Machine-learning estimates, not calculations

Cmcm V2B3(111) on P63/mmc Sr(0001) | ML-estimated r²SCAN+rVV10 | work of separation: 2.1 J/m²